Co3Pd2Pt (Cmmm) was studied in ML-r²SCAN, where its predicted bandgap equals 0.00 eV.
ZnCa2AsP (Cmc2_1, No. 36) was studied in ML-r²SCAN, where its static dielectric constant equals 16.6.
Within ML-r²SCAN, a neutral Te vacancy in La5Ti2Te12 (C2/m) (Te-rich) is found to have a ΔE_f of 0.70 eV.
Ca3Si2PbO9 (Pm-3m) was studied in ML-r²SCAN, where its Tr(κ_L)/3 of the isotopically pure material at room temperature (BTE, r2SCAN functional) equals 4.6 W/m·K.
La0.5Y0.5ScO3/CaZr0.75Sn0.25O3 on SrTiO3(001) was studied in an ML model of a dielectric-dependent hybrid + spin-orbit coupling (remark: this method failed a lab check), where its E_v(La0.5Y0.5ScO3) - E_v(CaZr0.75Sn0.25O3) equals 0.63 eV.
Within ML-r²SCAN, the C5H4MgN2O5(10-2) surface (P2_1, No. 4) is found to have an IP of 6.45 eV.
amorphous Cu58Al27Si15 oxide was studied in ML-r²SCAN (remark: a learned potential made the glass), where its DC dielectric constant equals 9.6.
Within ML-r2SCAN+rVV10, amorphous La49Hf26Si13Nb12 oxide (remark: a learned potential made the glass) is found to have a Young's modulus E of 90 GPa.
ZnAg2Ca5 (I4/mcm, No. 140) was studied in ML-r²SCAN, where its ΔH_f equals -0.23 eV/atom.
Within ML-r²SCAN, Ti2AcNaO6 (Pmc2_1, No. 26) is found to have a high-frequency relative permittivity of 5.36.
the Co(10-10)–1L Sb2Te3 interface was studied in ML-r2SCAN+rVV10, where its ideal work of separation (unrelaxed) equals 2.26 J/m².
Within ML-r²SCAN, the WBa3N4(310) surface (I-43m, No. 217) is found to have an IP of 2.03 eV.